Surrogate-model predictions

film of TiW (110) [bcc (110)] on hexagonal NbN (10-12) / ML-predicted r2SCAN+rVV10 / work of separation (WoS): 4.6 J/m2
film of CoAl (110) on Ba<sub>2</sub>MgWO<sub>6</sub> (100) / ML-predicted r2SCAN+rVV10 (remark: this method failed a lab check: work of separation) / work of separation (WoS): 1.4 J/m2
film of VTc (100) on LiZnN (100) / ML-predicted r2SCAN+rVV10 (remark: this method failed a lab check: work of separation) / work of separation (WoS): 3.7 J/m2
Fm-3m AcH2(111) on Pm-3m LaPd3(100) / ML-predicted r2SCAN+rVV10 / work of separation (WoS): 2.7 J/m2
film of Ag<sub>2</sub>F (10-10) on BiTaO<sub>4</sub> (010) / ML-predicted r2SCAN+rVV10 (remark: this method failed a lab check: work of separation) / work of separation (WoS): 1.1 J/m2
film of Ti<sub>2</sub>AlN (0001) on GdTaO<sub>4</sub> (010) / ML-predicted r2SCAN+rVV10 (remark: this method failed a lab check: work of separation) / work of separation (WoS): 2.4 J/m2
film of SrRuO<sub>3</sub> (010) on NdB<sub>3</sub>O<sub>6</sub> (10-1) / ML-predicted r2SCAN+rVV10 (remark: this method failed a lab check: work of separation) / work of separation (WoS): 1.3 J/m2
Cmcm ScSi(010) on P63/mcm Ti5Si3(10-11) / ML-predicted r2SCAN+rVV10 / work of separation (WoS): 2.8 J/m2